Estimates for ideal, clean interfaces

YMg(110) (Pm-3m)/TaC(100) (Fm-3m) interface by estimated r2SCAN+rVV10 → ideal work of separation 2.6 J m⁻²